Estimated by a model fitted to DFT

ML-predicted r2SCAN+rVV10 gives the orthorhombic ScGe(001)/tetragonal HgCdTe2(100) [zincblende (110)] interface (remark: this method failed a lab check: work of separation) an ideal work of separation of 1 J/m2.